Read every value below as a machine-learned estimate of what the stated method would give, not as a calculation or measurement. Some random noise has been added.

In the surrogate HSE06 hybrid DFT description of interstitial Hf next to interstitial Na in zinc-blende SiGe (F-43m, an ordered alloy), the binding energy (positive if they attract) (between neutral defects) is about 0.69 eV.
Applied to the N-on-Si substitution at the plane of contact between a-Zr0.9Y0.1O1.95 and Si (100) (remark: an idealized interface; a learned potential made the glass), surrogate r2SCAN meta-GGA gives the interfacial dopant segregation energy as about -1.3 eV.
Based on surrogate r2SCAN meta-GGA, the segregation energy for substitutional Zn on the Si site at the interface of Ti on SiGe (110) (remark: an idealized interface) is estimated at about -1.52 eV.
Note on the Cd (0001)/YF3 (010) stack with H impurities at 7.2e14 cm⁻² between the layers (remark: this method failed a lab check: a work of adhesion's change between two substrates): impurity-modified work of separation with surrogate r2SCAN+rVV10 is about 0.33 J m⁻².
